# Learned estimates of DFT results (not calculations)

Compound  Space group  System  Functional  Remark  Result
Pd3TaNi4  P-43m, cubic  -  ML-r2SCAN+rVV10  -  bare plasma frequency ωpl 3.31 eV
amorphous As35Ge17Sb16Te32  -  -  ML-r2SCAN+rVV10  a learned potential made the glass  tensile modulus 26.7 GPa
Mg8ZnAs6(10-10) slab  P6_3/mcm, hexagonal  from the bulk band edges  ML-hybrid DFT (HSE06)  -  ionisation energy 4.63 eV
a-(TiO2)0.56(HfO2)0.44  -  -  ML-r2SCAN with HSE06's shift  a learned potential made the glass; this method failed a lab check  predicted optical band gap Eg from the Tauc plot 4.15 eV
ThHg2  P63/mmc  -  ML-DFT (r2SCAN)  -  electrical resistivity at 300 K 75 uOhm cm
tin(IV) selenite (Sn(SeO3)2)  P2_1/c, monoclinic  substitutional Cl impurity at the O site (Cl_O)  ML-r2SCAN with HSE06 band edges  further charges may be stable  charge-state transition level (+1/0) referenced to the VBM 2.56 eV
P42/mnm TaO2(110) on P42/mnm IrO2(110), fit 3  -  -  ML-r2SCAN+rVV10  this method failed a lab check  work of separation 3.04 J m-2
Hf4Mg12ZrCu14(100) slab  I4/mmm, tetragonal  -  ML-RPBE  -  work function Φ 3.80 eV